Machine-learning estimates, not calculations

formula  space group  system  functional  remark  result
3C-SiC  No. 216  beryllium dopant on a carbon site neighboring a sulfur dopant on a carbon site  ML-HSE06 hybrid DFT  shallow levels aren't counted  (2+/+) level's depth below the conduction band minimum 2.04 eV
bixbyite In2O3  -  indium divacancy  ML-estimated HSE06 hybrid DFT  shallow levels aren't counted  (0/-) level relative to the valence band maximum 1.97 eV
tetragonal ZrO2  No. 137  Sb_i migration, +5 charge state  estimated r2SCAN meta-GGA  -  migration barrier 2.93 eV
2H-WSe2  -  magnesium dopant on a tungsten site neighboring a niobium dopant on a tungsten site  surrogate HSE06 hybrid DFT  -  binding energy (neutral pair from neutral constituents, positive means attraction) 0.48 eV
rhombohedral YOF  No. 166  Pd_i migration, +2 charge state  estimated HSE06 hybrid DFT  -  migration barrier 2.03 eV
alpha-Al2O3  -  gallium dopant on an oxygen site neighboring an interstitial iron atom  ML-estimated HSE06 hybrid DFT  -  binding energy (neutral pair from neutral constituents, positive means attraction) 2.57 eV
wurtzite AlN  -  hafnium dopant on an aluminum site neighboring a nickel dopant on an aluminum site  ML-predicted HSE06 hybrid DFT  -  binding energy ((Hf_Al–Ni_Al)[-] formed from Hf_Al[0] + Ni_Al[-], positive means attraction) 1.01 eV
molybdenite (MoS2)  No. 194  lithium dopant on a molybdenum site neighboring a magnesium dopant on a molybdenum site  estimated HSE06 hybrid DFT  -  binding energy (neutral pair from neutral constituents, positive means attraction) 1.61 eV
monoclinic HfO2  No. 14  niobium dopant on a hafnium site neighboring an interstitial chromium atom  ML-predicted HSE06 hybrid DFT  -  binding energy ((Nb_Hf–Cr_i)[4+] formed from Nb_Hf[+] + Cr_i[3+], positive means attraction) -0.53 eV
cubic diamond (C)  -  substitutional bismuth impurity neighboring a substitutional platinum impurity  surrogate HSE06 hybrid DFT  -  binding energy (p-type limit, E_F = E_v, positive means attraction) 0.09 eV
cubic BN  -  germanium dopant on a boron site neighboring an interstitial iron atom  estimated HSE06 hybrid DFT  -  binding energy (neutral pair from neutral constituents, positive means attraction) 2.07 eV
hexagonal La2O3  P-3m1  C on La's site next to interstitial Mn  ML-estimated HSE06 hybrid DFT  -  binding energy ((C_La–Mn_i)[5-] formed from C_La[5-] + Mn_i[0], positive means attraction) 2.13 eV
HfZrO4  Pc  As on Zr's site next to Cd on Zr's site, an ordered alloy  ML-predicted HSE06 hybrid DFT  -  binding energy ((As_Zr–Cd_Zr)[+] formed from As_Zr[+] + Cd_Zr[0], positive means attraction) 0.58 eV
cubic BAs  No. 216  nitrogen dopant on an arsenic site neighboring an interstitial nickel atom  ML-predicted HSE06 hybrid DFT  -  binding energy (neutral pair from neutral constituents, positive means attraction) 0.47 eV
bulk 2H-WS2  No. 194  Sn_i migration, neutral  ML-r2SCAN meta-GGA  -  migration barrier 1.19 eV
beta-Si3N4  P63/m  C on N's site next to Li on Si's site  ML-predicted HSE06 hybrid DFT  -  binding energy ((C_N–Li_Si)[2-] formed from C_N[0] + Li_Si[2-], positive means attraction) 1.39 eV
α-quartz SiO2  No. 154  nitrogen dopant on an oxygen site neighboring an interstitial copper atom  ML-HSE06 hybrid DFT  shallow levels aren't counted  (+/0) level relative to the valence band maximum 3.06 eV
zinc-blende GaAs  F-43m  Re on Ga's site next to Zn on Ga's site  estimated HSE06 hybrid DFT  -  binding energy (neutral pair from neutral constituents, positive means attraction) 0.98 eV
α-GaN  -  tellurium dopant on a nitrogen site neighboring a zirconium dopant on a gallium site  ML-HSE06 hybrid DFT  -  binding energy (E_F = E_v + E_g/2, positive means attraction) -0.52 eV
cubic Y2O3  Ia-3  Al on Y's site next to Fe on Y's site  ML-predicted HSE06 hybrid DFT  shallow levels aren't counted  (2+/+) level relative to the valence band maximum 0.75 eV
zinc-blende InP  No. 216  sodium dopant on an indium site neighboring a zinc dopant on an indium site  ML-estimated HSE06 hybrid DFT  -  binding energy ((Na_In–Zn_In)[3-] formed from Na_In[2-] + Zn_In[-], positive means attraction) -0.55 eV
rutile SnO2  No. 136  magnesium dopant on a tin site neighboring an interstitial fluorine atom  surrogate HSE06 hybrid DFT  shallow levels aren't counted  (0/-) level relative to the valence band maximum 1.01 eV
diamond cubic Si  -  substitutional bismuth impurity neighboring an interstitial cobalt atom  ML-HSE06 hybrid DFT  shallow levels aren't counted  (2+/+) level relative to the valence band maximum 0.71 eV
anatase TiO2  No. 141  Fe_i migration, neutral  estimated r2SCAN meta-GGA  -  migration barrier 0.73 eV
orthorhombic YF3  No. 62  S_i migration, neutral  ML-estimated r2SCAN meta-GGA  -  migration barrier 0.63 eV
zinc-blende AlAs  F-43m  Mg on Al's site next to Sr on Al's site  ML-HSE06 hybrid DFT  shallow levels aren't counted  (-/2-) level relative to the valence band maximum 0.9 eV
wurtzite ZnO  No. 186  indium dopant on a zinc site neighboring a titanium dopant on a zinc site  ML-estimated HSE06 hybrid DFT  shallow levels aren't counted  (2+/+) level relative to the valence band maximum 2.33 eV
sinoite (Si2N2O)  -  oxygen on the nitrogen site neighboring a tantalum dopant on a silicon site  ML-HSE06 hybrid DFT  -  binding energy ((O_N–Ta_Si)[+] formed from O_N[+] + Ta_Si[0], positive means attraction) 0.92 eV
tetragonal SnO  -  silicon dopant on an oxygen site neighboring an yttrium dopant on a tin site  estimated HSE06 hybrid DFT  -  binding energy ((Si_O–Y_Sn)[5+] formed from Si_O[4+] + Y_Sn[+], positive means attraction) -0.42 eV
monoclinic InGaZnO4  No. 10  hafnium dopant on a zinc site neighboring a niobium dopant on a zinc site, an ordered alloy  surrogate HSE06 hybrid DFT  shallow levels aren't counted  (5+/4+) level relative to the valence band maximum 1.72 eV
garnet Y3Al5O12  No. 230  As_i migration, -1 charge state  ML-predicted r2SCAN meta-GGA  -  migration barrier 0.64 eV
rock-salt MgO  No. 225  C_i migration, +2 charge state  ML-estimated r2SCAN meta-GGA  -  migration barrier 2.22 eV